* TiIr3(100) grown on Ar(111): ML-r²SCAN+rVV10 (remark: this method failed a lab check) ideal work of separation 0.22 J/m2
* PrH2(111) grown on trigonal SiO2(10-10): ML-r²SCAN+rVV10 (remark: this method failed a lab check) ideal work of separation 2.56 J/m2
* Ti2AlN(0001) grown on Zn2Ge(111) [Fm-3m]: ML-r²SCAN+rVV10 (remark: this method failed a lab check) ideal work of separation 3.25 J/m2
* MoSi2(110) grown on hexagonal CdS(0001)B, coincidence cell 3: ML-r²SCAN+rVV10 (remark: this method failed a lab check) ideal work of separation 1.31 J/m2
* TiSe2(0001) grown on hexagonal BN(0001): ML-r²SCAN+rVV10 (remark: this method failed a lab check) ideal work of separation 0.30 J/m2
* Ba2MgWO6(110) grown on TeO2(100): ML-r²SCAN+rVV10 (remark: this method failed a lab check) ideal work of separation 0.80 J/m2
* P21/c MoO2(10-1) on Fm-3m K2Se(110): ML-r²SCAN+rVV10 (remark: this method failed a lab check) ideal work of separation 0.79 J/m2
* WSi2(001) grown on FeNi3(110): ML-r²SCAN+rVV10 (remark: this method failed a lab check) ideal work of separation 4.56 J/m2
* Sb2Se3(101) grown on HfB2(10-11): ML-r²SCAN+rVV10 (remark: this method failed a lab check) ideal work of separation 1.48 J/m2
* CoSi(110) grown on Ti3SiC2(10-12), coincidence cell 3: ML-r²SCAN+rVV10 (remark: this method failed a lab check) ideal work of separation 3.11 J/m2
* R-3m Pt2Te3(0001) on P63/mmc WSe2(0001), fit 2: ML-r²SCAN+rVV10 (remark: this method failed a lab check) ideal work of separation 0.33 J/m2
* P4mm BaTiO3(110) on I-43d Sc4C3(110): ML-r²SCAN+rVV10 (remark: this method failed a lab check) ideal work of separation 2.20 J/m2
* Ti3Se4(11-20) grown on NiWO4(120): ML-r²SCAN+rVV10 (remark: this method failed a lab check) ideal work of separation 0.95 J/m2
* BaSiO3(001) grown on BaMg2Bi2(10-11): ML-r²SCAN+rVV10 (remark: this method failed a lab check) ideal work of separation 0.70 J/m2
* Pr2O2Se(01-11) grown on GaAs(110): ML-r²SCAN+rVV10 (remark: this method failed a lab check) ideal work of separation 0.56 J/m2
* I4/mmm NbGa3(101) on I4/mmm Mn2Au(001): ML-r²SCAN+rVV10 (remark: this method failed a lab check) ideal work of separation 3.12 J/m2